However they are worded, all statements below give machine-learned estimates of the named method's results, not calculations or measurements. Some random noise has been added.

Question: For an overlayer of TiN(001) on TiSi2(001) (C49 structure) with H at 1/2 monolayer coverage at the buried interface (remark: not checked against measurements), what is the interfacial work of separation (both surfaces relaxed, impurity retained by the one that binds it more strongly) in ML-r2SCAN? Answer: 0.6 J/m².
For the segregation energy (negative when the best interface site is more stable than a site inside the semiconductor) of the Sn_Ge substitutional defect at the boundary between Ge(001) and a film of amorphous Lu0.8Nb0.2O1.7 (remark: an idealized interface; a learned potential made the glass), ML-r2SCAN yields 0.1 eV.
We consider a dopant-vacancy complex of composition InZn3V in silicon (remark: all defects neutral), for which the ML-HSE06 cumulative binding energy is about 6.5 eV.
[ML-HSE06] The neutral-pair binding energy for 3C-SiC containing Al at an interstitial site and Sn at a site normally held by Si as nearest neighbours is 1.1 eV.
Applied to substitutional Ga at the boundary between Ge(001) and a film of Ti5Si3 (remark: an idealized interface), ML-r2SCAN gives the segregation energy (minimum dopant energy over interface sites minus its energy within the semiconductor) as -0.4 eV.
Result for Zn on a host lattice site at the interface of Si(111) with an overlayer of YGa2 (remark: an idealized interface), ML-r2SCAN level, segregation energy (best interface site versus semiconductor bulk, negative values favour pile-up): -1.70 eV.
[ML-r2SCAN] The interface segregation energy (referenced to the dopant inside the semiconductor, negative if the best interface site attracts it) for the Cd/Si(110) heterointerface hosting one Ta atom in an interstitial position (remark: an idealized interface) is -1.0 eV.
The relaxed film-substrate work of separation for rock salt-type TaN(110) coated with W(110), with 1.3e15 Mn atoms per square centimetre at the boundary (remark: this method has passed no lab check, and failed one on pairs that react), according to ML-r2SCAN+rVV10, is 5.3 J/m2.
The short answer is that the ML-HSE06 binding energy (drop in energy from two distant neutral defects to one neutral pair) for one As atom in place of a host O atom directly beside Zn on the Hf sublattice in HfSiO4 (I41/amd) is 4.2 eV.
Result for GeO2 (P42/mnm) containing a single Ni interstitial and the Ni-on-Ge substitution as nearest neighbours, ML-HSE06 level, neutral-pair binding energy (positive when the pair is more stable than its separate neutral parts): about 3.3 eV.
ML-HSE06 predicts the binding energy (cost of moving the two defects far apart, all species neutral) for the Pt_i defect directly beside Ag at an interstitial site in cubic BN to be about 2.97 eV.
Within the ML-HSE06 approximation, the binding energy for Zn at an interstitial site directly beside the Zn-on-Ge substitution in SiGe, ordered as zinc blende (the real alloy is random) (remark: all defects neutral) takes the value about 2.0 eV.
If ML-r2SCAN is used for Al on a host lattice site at the interface of Ge(001) with an overlayer of ZrSi2 (remark: an idealized interface), the resulting segregation energy (energy change on moving the dopant from inside the semiconductor to its most stable interface site) is -1.2 eV.
Note that the ML-r2SCAN interface segregation energy (referenced to the dopant inside the semiconductor, negative if the best interface site attracts it) for Ru at an interstitial site at the junction of TaCr2 (relaxed from COD 1527318) and Ge(001) (remark: an idealized interface) is about -2.6 eV.
Question: For Ni(001)/rock salt-type TaN(001) with an amount of S equivalent to 1/4 ML between film and substrate (remark: not checked against measurements), what is the relaxed separation work in ML-r2SCAN? Answer: 1.4 J/m².
The segregation energy (dopant energy at the best interface site minus that inside the semiconductor) for an interface between Nb3Pt and Si(110) containing an interstitial F atom (remark: an idealized interface), according to ML-r2SCAN, is -1.4 eV.
